Machine-learning estimates, not calculations

With ML-predicted HSE06, we obtain for the ($\mathrm{Fe_{Hf}}$ + $\mathrm{Li_{i}}$) complex in baddeleyite-type HfO$_{2}$ (remark: shallow levels aren't counted) a (0/+) level's depth below the conduction band minimum of 4.87 eV. With surrogate HSE06, we obtain for the ($\mathrm{Ti_{Ga}}$ + $\mathrm{Fe_{i}}$) complex in β-Ga$_{2}$O$_{3}$ an E$_{bind}$ (Fermi energy at mid-gap, > 0 is attractive) of -0.51 eV. Calculations on Br on Te's site next to interstitial N in zinc-blende CdTe (F-43m) with surrogate HSE06 yield an E$_{bind}$ (($\mathrm{Br_{Te}}$-$\mathrm{N_{i}}$)$^{+}$ formed from $\mathrm{Br_{Te}}^{+}$ + $\mathrm{N_{i}}^{0}$, > 0 is attractive) of 0.37 eV. Calculations on the ($\mathrm{K_{i}}$ + $\mathrm{Mn_{i}}$) complex in Te1 Zn1 with ML-HSE06 (remark: shallow levels aren't counted) yield a (+/2+) level's depth below the conduction band minimum of 1.01 eV. Calculations on the ($\mathrm{C_{i}}$ + $\mathrm{O_{i}}$) complex in alpha-quartz SiO$_{2}$ with ML-estimated HSE06 yield an E$_{bind}$ (($\mathrm{C_{i}}$-$\mathrm{O_{i}}$)$^{2+}$ formed from $\mathrm{C_{i}}^{2+}$ + $\mathrm{O_{i}}^{0}$, > 0 is attractive) of 1.98 eV. With ML-predicted HSE06, we obtain for a vacancy of C next to interstitial Cr in 4H-SiC (P63mc) (remark: shallow levels aren't counted) a (+/2+) level relative to the valence band maximum of 0.9 eV. Calculations on the ($\mathrm{O_{As}}$ + $\mathrm{W_{Ga}}$) complex in As1 Ga1 with ML-HSE06 (remark: shallow levels aren't counted) yield a (0/+) level relative to the valence band maximum of 0.74 eV. Calculations on the ($\mathrm{Ge_{Ga}}$ + $\mathrm{Sr_{In}}$) complex in Ga1 In1 O4 Zn1 (P2/m) (atomically ordered alloy) with estimated HSE06 yield an E$_{bind}$ (($\mathrm{Ge_{Ga}}$-$\mathrm{Sr_{In}}$)$^{0}$ formed from $\mathrm{Ge_{Ga}}^{+}$ + $\mathrm{Sr_{In}}^{-}$, > 0 is attractive) of 0.34 eV. Calculations on the ($\mathrm{Fe_{In}}$ + $\mathrm{H_{i}}$) complex in In1 P1 with ML-predicted HSE06 yield an E$_{bind}$ (($\mathrm{Fe_{In}}$-$\mathrm{H_{i}}$)$^{0}$ formed from $\mathrm{Fe_{In}}^{-}$ + $\mathrm{H_{i}}^{+}$, > 0 is attractive) of 1.02 eV. With ML-HSE06, we obtain for Li on Zr's site next to interstitial O in monoclinic ZrO2 (P21/c) (remark: shallow levels aren't counted) a (5-/3-) level relative to the valence band maximum of 3.14 eV. With ML-estimated HSE06, we obtain for Y on Al's site next to interstitial Li in α-Al2O3 (R-3c) an E$_{bind}$ (neutral defects, > 0 is attractive) of 0.52 eV. With estimated HSE06, we obtain for Ge on Sn's site next to interstitial F in α-SnO (P4/nmm) an E$_{bind}$ (neutral defects, > 0 is attractive) of 0.11 eV. With estimated r2SCAN, we obtain for Se migration by the interstitial mechanism in TiO2 (P42/mnm) (rutile, charge 0) a migration barrier of 1.04 eV. Calculations on interstitial Fe next to interstitial Fe in diamond cubic Si (Fd-3m) with surrogate HSE06 yield an E$_{bind}$ (Fermi energy at mid-gap, > 0 is attractive) of 0.18 eV. With ML-HSE06, we obtain for Lu on Al's site next to interstitial C in rhombohedral LaAlO3 (R-3c) (remark: shallow levels aren't counted) a (0/+) level relative to the valence band maximum of 2.95 eV. With ML-estimated HSE06, we obtain for the ($\mathrm{Ga_{Si}}$ + $\mathrm{Li_{i}}$) complex in zircon-type ZrSiO$_{4}$ an E$_{bind}$ (($\mathrm{Ga_{Si}}$-$\mathrm{Li_{i}}$)$^{+}$ formed from $\mathrm{Ga_{Si}}^{0}$ + $\mathrm{Li_{i}}^{+}$, > 0 is attractive) of 0.28 eV.